Machine-learning estimates, not calculations

1. B2 YAg(100) with a hexagonal La10Si8O3(10-10) overlayer: ML-predicted r2SCAN+rVV10 separation work 1.92 J m⁻²
2. P-43m Cu3TaS4(100) on P-4m2 AlGaAs2(001) [zincblende (100)]: ML-predicted r2SCAN+rVV10 separation work 1 J m⁻²
3. rhombohedral LiPb(10-11) with an anti-ThCr2Si2-type Gd2BiO2(001) overlayer: ML-predicted r2SCAN+rVV10 separation work 1.57 J m⁻²
4. hexagonal NbSi2(0001) with a hexagonal VB2(10-11) overlayer: ML-predicted r2SCAN+rVV10 separation work 3.48 J m⁻²
5. cubic TaIr3(111) with a L12 NbRh3(100) overlayer: ML-predicted r2SCAN+rVV10 separation work 5.44 J m⁻²
6. R-3m NiBr2(0001) on Pmc21 AlInN2(010) [wurtzite (10-10)]: ML-predicted r2SCAN+rVV10 separation work 0.41 J m⁻²
7. hexagonal WC(10-11) with a rhombohedral Pd20Te7(01-12) overlayer: ML-predicted r2SCAN+rVV10 separation work 3.28 J m⁻²
8. defect chalcopyrite ZnIn2Te4(001) with an α-Pa(101) overlayer: ML-predicted r2SCAN+rVV10 (remark: this method failed a lab check: work of separation) separation work 2.31 J m⁻²
9. cubic ScB12(100) with a cubic CoSi2(110) overlayer: ML-predicted r2SCAN+rVV10 separation work 3.18 J m⁻²
10. orthorhombic SrHfO3(101) with a cubic Ag3PO4(100) overlayer: ML-predicted r2SCAN+rVV10 separation work 1.64 J m⁻²
11. cubic ZnGa2O4(100) with a rhombohedral Ba2NF(10-14) overlayer: ML-predicted r2SCAN+rVV10 separation work 1.86 J m⁻²
12. orthorhombic AuSn4(001) with a body-centered tetragonal In(110) overlayer: ML-predicted r2SCAN+rVV10 separation work 1.08 J m⁻²
13. α-MoB(001) with a TiSi2(010) [Cmcm] overlayer: ML-predicted r2SCAN+rVV10 separation work 4.18 J m⁻²
14. Fm-3m Ag(100) on P-3m1 Ti2O(0001): ML-predicted r2SCAN+rVV10 separation work 3.19 J m⁻²
15. Pnma CuSbS2(001) on Fm-3m NiO(100): ML-predicted r2SCAN+rVV10 separation work 0.77 J m⁻²
16. fcc Rh(100) with an orthorhombic Cu3Sn(100) overlayer: ML-predicted r2SCAN+rVV10 separation work 3.85 J m⁻²
17. orthorhombic OsAs2(010) with a bcc Mo(110) overlayer: ML-predicted r2SCAN+rVV10 (remark: this method failed a lab check: work of separation) separation work 3.51 J m⁻²
18. cubic YSb(100) with a 413 MAX phase AlTi4N3(0001) overlayer: ML-predicted r2SCAN+rVV10 separation work 2.5 J m⁻²
19. orthorhombic Sr3P4(110) with a fcc Au(100) overlayer: ML-predicted r2SCAN+rVV10 (remark: this method failed a lab check: work of separation) separation work 1.55 J m⁻²
20. R-3m MgB9N(0001) on R-3 La4Ti3O12(0001): ML-predicted r2SCAN+rVV10 separation work 1.2 J m⁻²
21. monoclinic As2Te3(100) with a rhombohedral KTbS2(0001) overlayer: ML-predicted r2SCAN+rVV10 separation work 0.27 J m⁻²
22. cubic KCl(100) with a trigonal TiSe2(0001) overlayer: ML-predicted r2SCAN+rVV10 (remark: this method failed a lab check: work of separation) separation work 0.23 J m⁻²
23. trigonal ZrS2(0001) with an orthorhombic SrZnO2(101) overlayer: ML-predicted r2SCAN+rVV10 separation work 0.54 J m⁻²
24. monoclinic SrSiO3(10-1) with a fcc Ni(111) overlayer: ML-predicted r2SCAN+rVV10 (remark: this method failed a lab check: work of separation) separation work 0.8 J m⁻²